At the ML-DFT (r2SCAN) level, RbBi2F7 (Cmmm) shows a hole mass of 0.98 m0. According to ML-r2SCAN, averaged at 300 K, over all directions, C$_{14}$H$_{15}$NO$_3$ (P2$_1$) has a direction-averaged hole mass of 10.7 m0. At the ML-r2SCAN+rVV10 level, MnSb4Se7 (C2/m) shows a hole mass of 0.50 m0. According to ML-r2SCAN+rVV10, Rb$_2$BaNpS$_4$ (P2/m) has a hole mass of 1.83 m0. At the ML-r2SCAN+rVV10 level, C$_{18}$H$_{24}$CuN$_2$O$_{12}$ (P$\bar{1}$) shows a hole mass of 20.3 m0. At the ML-DFT (r2SCAN) level, RbNaCeF$_6$ (P$\bar{3}$1c) shows a hole mass of 27.7 m0. At the ML-DFT (r2SCAN) level, MgTiO$_3$ (I4/mcm) shows a hole mass of 1.41 m0. At the ML-r2SCAN+U level, Ni(GeO)$_2$(PO$_4$)$_2$·4H$_2$O (I4/m) shows a hole mass of 7.7 m0. According to ML-r2SCAN+rVV10, KSb (P2$_1$2$_1$2$_1$) has a hole mass of 1.09 m0. According to ML-DFT (r2SCAN), CsKTcF$_6$ (P$\bar{3}$1c) has a hole mass of 48 m0. According to ML-r2SCAN+rVV10, Ba$_3$GdSb$_3$ (P$\bar{4}$2m) has a hole mass of 0.68 m0. At the ML-r2SCAN+U level, corundum-type Mg$_4$Nb$_2$O$_9$ shows a hole mass of 3.4 m0.